Surrogate-model predictions.

We ran ML-r²SCAN on neutral V_{N} in hexagonal lutetium tungsten nitride LuWN2 [No. 194] (N-rich) and found that its defect formation energy is 1.22 eV.
We ran ML-r²SCAN+rVV10 on rhombohedral potassium sodium magnesium chloride K3Na3MgCl8 [No. 148] and found that its electron effective mass m* is 0.45 m₀.
We ran ML-r²SCAN+rVV10 on trigonal intermetallic Cs2Cr13Al2 (0001) [No. 150] and found that its E_surf is 0.16 J/m².
When a Ti5Si3/Cd2SeTe(110) Schottky junction is calculated with ML-r²SCAN, the interfacial energy γ is 0.66 J/m².